Surrogate-model predictions

ordered crystalline indium gallium zinc oxide (space group No. 10), Ti<sub>i</sub> migration, q=+3 / ML-hybrid DFT (HSE06) / migration barrier 1.43 eV
rutile titanium(IV) oxide (space group No. 136), migration of the F<sub>O</sub>–v<sub>O</sub> pair, q=+1 / ML-DFT (r2SCAN) / migration barrier 1.95 eV
wurtzite gallium mononitride (space group No. 186), O<sub>i</sub> migration, q=+2 / surrogate hybrid DFT (HSE06) / migration barrier 2.12 eV
ZrO2 (space group P21/c), Au migration by the interstitial mechanism, monoclinic, charge +2 / ML-estimated DFT (r2SCAN) / migration barrier 3.06 eV